Cl2 Fe2 O11 Te4 [P-1, #2] | ML-r2SCAN+rVV10 shifted to the HSE06 gap | threshold energy for direct absorption of 1 per micrometer: 3.20 eV
K8Na3Sc3H5F25 [C2/c] | ML-r2SCAN shifted to the HSE06 gap | threshold energy for direct absorption of 1 per micrometer: 9.20 eV
Bi3 La1 O10 Te2 [C2, #5] | ML-r2SCAN+rVV10 shifted to the HSE06 gap | threshold energy for direct absorption of 1 per micrometer: 3.73 eV
Li6 O4 [P3112, #151] | ML-r2SCAN shifted to the HSE06 gap | threshold energy for direct absorption of 1 per micrometer: 5.24 eV
Cs2 F6 K1 Mn1 [I4/mmm, #139] | ML-r2SCAN+U shifted to the HSE06 gap | threshold energy for direct absorption of 1 per micrometer: 5.36 eV
H2 O6 P2 Pu1 [C2/m, #12] | ML-r2SCAN+rVV10 shifted to the HSE06 gap | threshold energy for direct absorption of 1 per micrometer: 3.54 eV
Co2 F6 Mg1 [R3, #146] | ML-r2SCAN+U shifted to the HSE06 gap | threshold energy for direct absorption of 1 per micrometer: 5.67 eV
Ag1 F8 Fr3 Rb4 [R-3m, #166] | ML-r2SCAN shifted to the HSE06 gap | threshold energy for direct absorption of 1 per micrometer: 6.20 eV